ML-DFT-r2SCAN predicts that Sr2SnFeN (space group P4/mmm) has an interband ε2 at 5 eV of 4.79.
ML-DFT-r2SCAN predicts that La8YMgZrGa24Ag3 (space group F-43m) has an interband ε2 at 5 eV of 7.60.
ML-DFT-r2SCAN predicts that Zr3Co14Si20 (space group P312) has an interband ε2 at 5 eV of 14.6.
ML-DFT-r2SCAN gives Ti6IrRh2C3 (space group R-3m) an interband ε2 at 5 eV of 12.9.